| Formula | Symmetry | Functional | Result |
|---|---|---|---|
| LaO6Si6 | Ibam | ML-DFT (r2SCAN) | cell volume per atom 15.0 Å³ per atom |
| KLuZn5TeSe6 | P-1, triclinic | ML-r2SCAN+rVV10 and r2SCAN | Frohlich constant for electrons 0.90 |